Machine-learning estimates, not calculations

Im-3m Fe(110) on P4/mmm MnPt(001) / estimated r2SCAN+rVV10 / ideal work of separation (W_sep) 4.4 J m⁻²
P6/mmm VB2(10-11) on P4mm BaTiO3(110) / estimated r2SCAN+rVV10 (remark: this method failed a lab check: work of separation) / ideal work of separation (W_sep) 1.29 J m⁻²
cubic silver(100)/cubic zirconium carbide (100) / estimated r2SCAN+rVV10 / ideal work of separation (W_sep) 1.68 J m⁻²
Pmmn CuTe(001) on P-6m2 WC(10-10) / estimated r2SCAN+rVV10 / ideal work of separation (W_sep) 0.56 J m⁻²
orthorhombic Pt3Ge2(101)/hexagonal cadmium selenide (11-20) / estimated r2SCAN+rVV10 (remark: this method failed a lab check: work of separation) / ideal work of separation (W_sep) 0.94 J m⁻²
tetragonal MnGa(001)/cubic titanium carbide (100) / estimated r2SCAN+rVV10 / ideal work of separation (W_sep) 3.14 J m⁻²
cubic bismuth iridate (100)/tetragonal XeIF7(001) / estimated r2SCAN+rVV10 (remark: this method failed a lab check: work of separation) / ideal work of separation (W_sep) 0.55 J m⁻²
rhombohedral Zr3O(10-11)/cubic zinc aluminate (100) / estimated r2SCAN+rVV10 (remark: this method failed a lab check: work of separation) / ideal work of separation (W_sep) 3.48 J m⁻²
monoclinic cobalt monogermanide (110)/tetragonal iron platinum (001) / estimated r2SCAN+rVV10 / ideal work of separation (W_sep) 3.9 J m⁻²
cubic zirconium carbide (100)/cubic PrMg(110) / estimated r2SCAN+rVV10 / ideal work of separation (W_sep) 2.14 J m⁻²
hexagonal yttrium disilicide (11-20)/orthorhombic IrGe(011) / estimated r2SCAN+rVV10 / ideal work of separation (W_sep) 2.31 J m⁻²
hexagonal ZrNi3(10-11)/hexagonal Ta2GaC(0001) / estimated r2SCAN+rVV10 / ideal work of separation (W_sep) 5.51 J m⁻²
F-43m CuCl(110) on Pnma YCrO3(100) / estimated r2SCAN+rVV10 / ideal work of separation (W_sep) 1.13 J m⁻²
titanium dioxide (100) [P42/mnm]/orthorhombic beryllium silicon nitride (010) / estimated r2SCAN+rVV10 / ideal work of separation (W_sep) 1.34 J m⁻²
P63/mmc Ti(10-10) on Pnma ThSe2(101) / estimated r2SCAN+rVV10 (remark: this method failed a lab check: work of separation) / ideal work of separation (W_sep) 2.24 J m⁻²
Cmcm YGe(010) on P63/mmc NiSb(10-10) / estimated r2SCAN+rVV10 / ideal work of separation (W_sep) 1.64 J m⁻²
cubic thallium hexachloroplatinate (111)/rhombohedral bismuth telluride (0001) / estimated r2SCAN+rVV10 / ideal work of separation (W_sep) 0.26 J m⁻²
Fm-3m CaSe(100) on P-4m2 AlGaAs2(112) [zincblende (110)] / estimated r2SCAN+rVV10 / ideal work of separation (W_sep) 0.55 J m⁻²
cubic iridium(100)/cubic Na3OCl(110) / estimated r2SCAN+rVV10 (remark: this method failed a lab check: work of separation) / ideal work of separation (W_sep) 0.76 J m⁻²
tetragonal manganese aluminum (001)/trigonal titanium ditelluride (0001) / estimated r2SCAN+rVV10 / ideal work of separation (W_sep) 1.42 J m⁻²
cubic V3Sb(111)/hexagonal gallium(II) sulfide (0001) / estimated r2SCAN+rVV10 (remark: this method failed a lab check: work of separation) / ideal work of separation (W_sep) 1.08 J m⁻²
yttrium(0001) bonded to MoN-terminated molybdenum mononitride (11−20) / estimated r2SCAN+rVV10 (remark: this method has passed no lab check, and failed one on pairs that react) / separation work 3.5 J m⁻²
hexagonal tantalum digermanide (0001)/hexagonal lanthanum(0001) / estimated r2SCAN+rVV10 / ideal work of separation (W_sep) 2.78 J m⁻²
gold(001) bonded to C-terminated Ti3AlC(111) / estimated r2SCAN+rVV10 (remark: this method has passed no lab check, and failed one on pairs that react) / separation work 3.01 J m⁻²